Surrogate-model predictions.

At the ML-r2SCAN level, AlGeS(101̄7) (R3̄m, No. 166) shows a r²SCAN ΔE_ads(O) of -0.7 eV.
At the ML-r2SCAN level, La₆FeTl₂ (P6̄2m, No. 189) shows a ρ(300 K) of 218 μΩ cm.